Every entry in this file is a machine-learned estimate of what the listed functional would return, not a calculated or measured result. Some random noise has been added.

Note on Zn occupying one Ge site at the Ge(110) face beneath a layer of Ti (hcp) (remark: an idealized interface): energy of segregation (dopant at the optimal interface site minus dopant in the semiconductor) with surrogate r2SCAN is -1.6 eV.
For reference, the surrogate r2SCAN interface segregation energy (referenced to the dopant inside the semiconductor, negative if the best interface site attracts it) for one Ga atom in place of a host Si atom at the Si(001) face beneath a layer of amorphous La2O3 (remark: an idealized interface; a learned potential made the glass) is about -0.1 eV.
For a system consisting of In substituting for Ge placed at the Os-on-Ge(111) interface (remark: an idealized interface), the surrogate r2SCAN dopant segregation energy is -0.75 eV.
For a system consisting of the Nb_i defect at an interface site in the Y3Si5/Ge(110) stack (remark: an idealized interface), the surrogate r2SCAN solute segregation energy (energy with the dopant at its preferred interface site less that with it in the semiconductor) is -2.2 eV.
The interfacial segregation energy (energy at the preferred interface site, taking the semiconductor interior as zero) that surrogate r2SCAN assigns to the Sc interstitial at the plane of contact between PtGe2 and Si(110) (remark: an idealized interface) is about -3.2 eV.
Checked the surrogate r2SCAN segregation energy for a single Zn atom replacing Si at an interface site in the TiAl2 (relaxed from COD 1528043)/Si(001) stack (remark: an idealized interface) and got about -2.0 eV.
With surrogate r2SCAN, the interfacial dopant segregation energy for the Pt_i defect at the Ge(111) face beneath a layer of CuSe2 (remark: an idealized interface) is -0.6 eV.
Method: surrogate r2SCAN; property: energy of segregation (dopant at the optimal interface site minus dopant in the semiconductor); structure: the Ti_i defect at the plane of contact between ScNiSi (relaxed from COD 1523283) and Si(001) (remark: an idealized interface); value: -1.4 eV.
The interface segregation energy (lowest-energy interface site minus semiconductor bulk site) for interstitial W sitting between the Zr5Ge3 film and the Si(110) surface (remark: an idealized interface), according to surrogate r2SCAN, is about -2.3 eV.
Q: What is the surrogate r2SCAN segregation energy (minimum dopant energy over interface sites minus its energy within the semiconductor) for the CoSi2/Si(111) interface with an interstitial Hf atom (remark: an idealized interface)? A: about -2.0 eV.
In the case of the NiP3/Si(110) heterointerface hosting the C interstitial (remark: an idealized interface), the dopant segregation energy from surrogate r2SCAN is about -1.7 eV.
The surrogate r2SCAN result for the segregation energy (negative when the best interface site is more stable than a site inside the semiconductor) of an interstitial Mn atom at the junction of TaB2 and Si(001) (remark: an idealized interface) is -2.5 eV.
At the surrogate r2SCAN level, the solute segregation energy (energy with the dopant at its preferred interface site less that with it in the semiconductor) for the Cr interstitial sitting between the GdSi film and the SiGe(001) surface (remark: an idealized interface) is -3.7 eV.
Based on surrogate r2SCAN, the interface segregation energy (lowest-energy interface site minus semiconductor bulk site) for As on a host lattice site at an interface site in the Nb3Rh/Si(110) stack (remark: an idealized interface) is estimated at -0.53 eV.
Here the segregation energy (energy change on moving the dopant from inside the semiconductor to its most stable interface site) for an extra Nb atom between lattice sites at the buried interface of RhSi (FeSi type)-covered Ge(001) (remark: an idealized interface) is given by surrogate r2SCAN as -2.71 eV.
The interface segregation energy obtained with surrogate r2SCAN for one Mn atom in an interstitial position at the interface of Zr5Ge3 on Si(111) (remark: an idealized interface) is -2.84 eV.
For the YNi (relaxed from COD 2106095)/Si(001) interface with the Hf interstitial (remark: an idealized interface), the solute segregation energy (energy with the dopant at its preferred interface site less that with it in the semiconductor) at the surrogate r2SCAN level of theory is about -3.0 eV.
